Throughout this document, values are a machine-learned model's estimates of what the named functional would produce, not calculations or measurements. Some random noise has been added.

At the estimated hybrid DFT (HSE06) level, the complex binding energy (sum of the two neutral formation energies minus that of the neutral pair) for a defect pair in MoTe2 monolayer with the Ta adatom next to one Cu atom in place of a host Te atom is 0.7 eV.
Next is the Ag(111)/Sr-terminated SrHfO3(010) junction incorporating 8.5 Cl atoms per square nanometre (remark: not checked against measurements), where estimated DFT (r2SCAN) puts the relaxed separation work (lower of the values for leaving the impurity on the film or on the substrate) at about 0.59 J/m2.
For the impurity-modified work of separation of an interface holding O at a coverage of 0.25 ML between Ag(001) and SnO2(101) (remark: not checked against measurements), estimated DFT (r2SCAN) yields 1.3 J/m2.
The interfacial segregation energy (energy at the preferred interface site, taking the semiconductor interior as zero) that estimated DFT (r2SCAN) assigns to interstitial Al at the junction of Yb3Ge5 and Si(111) (remark: an idealized interface) is -1.7 eV.
Entry for the vanadium interstitial where Mg meets SiGe(100) (remark: an idealized interface): estimated DFT (r2SCAN) interfacial dopant segregation energy = about -2.10 eV.
Based on estimated hybrid DFT (HSE06), the interstitial detachment energy (cost of moving the added interstitial far from the cluster, all species neutral) for the O interstitial bound to the vacancy-centred SeV cluster in diamond-cubic Ge (Fd-3m) is estimated at 1.7 eV.
Q: What is the estimated DFT (r2SCAN) segregation energy (dopant energy at the best interface site minus that inside the semiconductor) for a single Zn interstitial at the plane of contact between a-HfSiO4 and Si(100) (remark: an idealized interface; a learned potential made the glass)? A: -0.50 eV.
Checked the estimated hybrid DFT (HSE06) association energy (neutral defects, positive means attraction) for the Ga-As pair (Ga_Y–As_O) in C-type yttrium sesquioxide and got 1.6 eV.
What does estimated hybrid DFT (HSE06) give for the binding energy (positive means attraction) for neutral pair from neutral constituents of interstitial Cr next to interstitial F in diamond cubic Si (Fd-3m)? 0.7 eV.
Entry for interstitial Al next to interstitial Na in diamond-cubic Ge (Fd-3m): estimated hybrid DFT (HSE06) binding energy (positive if they attract) (between neutral defects) = 1.07 eV.
Going by estimated hybrid DFT (HSE06), the pair dissociation energy (energy needed to split the neutral pair into isolated neutral defects) for the 1NN complex of Sb on the W sublattice with Se on the S sublattice in WS2 monolayer should be 0.8 eV.
